ML-r²SCAN gives monoclinic La$_3$V$_2$O$_{12}$As (C2/c) an energy of formation of -3.03 eV per atom.